Surrogate-model predictions for materials that may not exist (not calculations).

Within ML-r2SCAN and PBEsol+U, YP3O9 in Cc is found to have an electronic part of the relative permittivity (εel) of 2.48.

Within ML-r²SCAN, Ra2UO2(PO4)2 in C2/m, No. 12 is found to have a bulk elastic modulus of 55 GPa.